Surrogate-model predictions

One As atom in place of a host O atom adjacent to substitutional N on the O site in beta-Ga2O3 (C2/m) was studied in ML-estimated HSE06, where its pair binding energy (As_O(+1) + N_O(0) → As_O–N_O(+1)) equals 1.48 eV.

Within ML-estimated HSE06, a complex of P on the S site and a K_i interstitial in zinc-blende ZnS is found to have a binding energy when E_F lies at the conduction band's bottom of 0.4 eV.

Ga replacing a B atom paired with a Co atom at an interstitial site in cubic BAs (F-43m) was studied in ML-HSE06, where its fixed-charge binding energy for Ga_B(0) + Co_i(0) → Ga_B–Co_i(0) equals 0.06 eV.

Interstitial As in the +5 charge state in Al2O3 (C2/m) (θ-phase) was studied in surrogate r2SCAN, where its migration barrier equals 2.09 eV.

The Al_Si-Be_Hf complex in hafnon, HfSiO4 was studied in ML-estimated HSE06, where its complex binding energy, Al_Si(0) + Be_Hf(0) → Al_Si–Be_Hf(0) equals 1.37 eV.

A nearest-neighbor pair of tungsten on the zinc site and fluorine replacing a selenium atom in zinc-blende ZnSe was studied in estimated HSE06, where its pair binding energy (F_Se(-1) + W_Zn(0) → F_Se–W_Zn(-1)) equals 1.07 eV.

Within estimated r2SCAN, the interstitial Cr atom, q = +1 in HfO2 (polar orthorhombic) is found to have a rate-limiting migration barrier of 2.66 eV.

Within ML-HSE06, an extra Cl atom between lattice sites paired with one P atom in place of a host O atom at nearest-neighbour distance in wurtzite ZnO (P63mc) (remark: shallow levels aren't counted) is found to have a transition level above valence band (+1/0) of 1.09 eV.

A F interstitial beside Ge in place of one Al atom in zinc-blende AlAs was studied in surrogate HSE06 (remark: shallow levels aren't counted), where its +2/0 charge-state transition energy above the VBM equals 0.15 eV.

Within ML-predicted r2SCAN, the N interstitial carrying total charge -1 in LaAlO3 (rhombohedral) is found to have an activation energy for migration of 1.28 eV.

Within estimated HSE06, strontium on the indium site next to the indium vacancy in cubic In2O3 is found to have a binding energy of the pair in charge state +1 of 2.01 eV.

Within ML-HSE06, the B_Ge-Se_Ge pair in SiGe, ordered as zinc blende (the real alloy is random) is found to have a binding energy with the Fermi level at the valence band's top of 0.47 eV.

The Ag_Si-Al_Si complex in 4H-SiC was studied in ML-estimated HSE06, where its binding energy (positive if they attract) (Ag_Si(0) + Al_Si(-1) → Ag_Si–Al_Si(-1)) equals 0.1 eV.

F at an interstitial site adjacent to S on the O sublattice in α-quartz SiO2 was studied in ML-estimated HSE06, where its charge-conserving binding energy for S_O(+1) + F_i(0) → S_O–F_i(+1) equals 3.21 eV.

Within ML-estimated HSE06, the Na_Hf-O_i complex in HfZrO4 (Pc) (an ordered alloy) (remark: shallow levels aren't counted) is found to have a ε(-3/-5) − E_V of 2.75 eV.

W(i)^+6 in rhombohedral YOF was studied in estimated HSE06, where its diffusion barrier equals 2.65 eV.